Machine-learned estimates follow: all values approximate what the named method would give, and none is a calculation or measurement. Some random noise has been added.

Modelling W(110) on HfC(001) (rock salt type) with fluorine at 1 monolayer coverage trapped beneath the film (remark: not checked against measurements) with estimated DFT (r2SCAN), one finds that the impurity-modified work of separation is 0.7 J/m^2.
Entry for the Pd(111)/ZrO2(-111) (baddeleyite structure) interface with 1.3e15 atoms/cm² of carbon (remark: not checked against measurements): estimated DFT (r2SCAN) separation energy per unit area (after relaxation, impurity kept on the side that minimizes the energy) = about 0.7 J/m^2.
Estimated DFT (r2SCAN) interfacial work of separation (both surfaces relaxed, impurity retained by the one that binds it more strongly) for the Ru(0001)/MoN(10-10) (δ-MoN type) interface with magnesium at 3/4 monolayer coverage (remark: not checked against measurements): about 2.2 J/m^2.
For an interface holding 8.2 hydrogen atoms per square nanometre between Nb(110) and Mo2C(111) (ζ-Fe2N type) (remark: this method has passed no lab check, and failed one on pairs that react), we find the estimated r2SCAN+rVV10 work of separation (relaxed separated slabs minus the joined interface, per unit area, with the impurity on its preferred side) to be about 3.38 J/m^2.
The predicted work of separation after relaxation for the NiAl(110)/MgF2(110) (rutile type) interface with 5.1e14 atoms/cm² of oxygen (remark: this method failed a lab check: a work of adhesion's change between two substrates), using estimated r2SCAN+rVV10, is 0.8 J/m^2.
With the estimated hybrid DFT (HSE06) functional, the interstitial binding energy (relative to the existing neutral cluster and a distant neutral interstitial, positive if bound) for a single gold interstitial held at the vacancy-dopant cluster B2V in diamond-cubic Ge works out to 4.9 eV.
Estimated hybrid DFT (HSE06) predicts the pairing energy (neutral pair from neutral constituents, energy cost of separating the pair) for an Ag–Nb defect pair (Ag_Ge–Nb_i) in diamond-cubic Ge to be 2.15 eV.
Note that the estimated DFT (r2SCAN) impurity-modified work of separation for Sb(0001) deposited over an amount of nitrogen equivalent to 1.57 ML on Mo-terminated SrMoO3(001) (cubic perovskite type) (remark: not checked against measurements) is about 0.2 J/m^2.
The value we adopt for the estimated DFT (r2SCAN) separation energy per unit area (after relaxation, impurity kept on the side that minimizes the energy) of PdCoO2(01-12) (delafossite type) coated with Ni(001), with carbon impurities at 7.3e14 cm⁻² at the boundary (remark: not checked against measurements) is 1.1 J/m^2.
In this work, the relaxed work of separation for the W(110)/TiN(110) (rock salt type) junction incorporating 3.3e14 atoms/cm² of fluorine (remark: this method has passed no lab check, and failed one on pairs that react) at the estimated r2SCAN+rVV10 level is 1.6 J/m^2.
The value we adopt for the estimated r2SCAN+rVV10 work of separation of the Cr(110)/Zr-terminated SrZrO3(101) (orthorhombic perovskite type) stack with 0.58 ML of titanium between the layers (remark: this method failed a lab check: a work of adhesion's change between two substrates) is 2.1 J/m^2.
The estimated DFT (r2SCAN) prediction for the relaxed interfacial work of separation of MoB2(01-12) (rhombohedral MoB2 type) coated with Tl(0001), with sulfur at a coverage of 1.42 ML at the boundary (remark: not checked against measurements) is 0.4 J/m^2.
Result for a tin atom occupying a silicon lattice site adjacent to a ruthenium atom occupying a germanium lattice site in zinc blende Si$_{0.5}$Ge$_{0.5}$ (an ordered alloy), estimated hybrid DFT (HSE06) level, binding energy E$_{b}$ for neutral defects (energy cost of separating the pair): 0.4 eV.
For the W(110)/TiC(001) (rock salt type) boundary decorated with 9.5 chlorine atoms per square nanometre (remark: this method has passed no lab check, and failed one on pairs that react), the estimated r2SCAN+rVV10 work of separation (relaxed, with the impurity staying on whichever surface gives the lower energy) is 0.64 J/m^2.
What does estimated hybrid DFT (HSE06) give for the interstitial-to-cluster binding energy of diamond cubic Si (Fd-3m) containing one hydrogen atom in an interstitial position attached to the vacancy-dopant cluster C3V (remark: all defects neutral)? 3.1 eV.
Estimated interfacial segregation energy for the Ge_Si substitutional defect at the interface between TiRh3 and Si(001) (remark: an idealized interface) (estimated DFT (r2SCAN)): -0.3 eV.
